Surrogate-model predictions for possibly hypothetical materials.

With ML-r2SCAN, we obtain for Np₆Ge₂P₃Se (C2/m) an rms Fermi velocity ⟨v_F²⟩^(1/2) of 2.5 ×10⁵ m/s.
Calculations on CaLa₆SiGe₂Rh (I4mm) with ML-r2SCAN yield an rms Fermi velocity ⟨v_F²⟩^(1/2) of 2.5 ×10⁵ m/s.
With ML-r2SCAN, we obtain for Ta₂Al₇Cu₇Ge₇W₃ (Pmmm) an rms Fermi velocity ⟨v_F²⟩^(1/2) of 5.0 ×10⁵ m/s.
With ML-r2SCAN, we obtain for Nb₂W₃Al (C2/m) an rms Fermi velocity ⟨v_F²⟩^(1/2) of 3.2 ×10⁵ m/s.